Estimated by a model fitted to DFT

| Compound | Theory | Remark | Work of interfacial separation per unit area [J/m²] |
|---|---|---|---|
| W(110)–MoO₃(100) interface | estimated r2SCAN+rVV10 | this method failed a lab check: a work of adhesion's change between two substrates | 2 |
| CuPd(110)–YF₃(111) interface | estimated r2SCAN+rVV10 | this method failed a lab check: a work of adhesion's change between two substrates | 0.6 |